Neural-network predictions for materials that may not exist (not simulated directly)

Calculations on Hf4GaC2 (Cmcm, no. 63) with ML-r2SCAN meta-GGA yield a plasma energy ħω_p of 3.6 eV.
With ML-r²SCAN+rVV10, we obtain for glassy 84Y2O3·16Nb2O5 (remark: a learned potential made the glass) a gravimetric density of 5.2 g/cm³.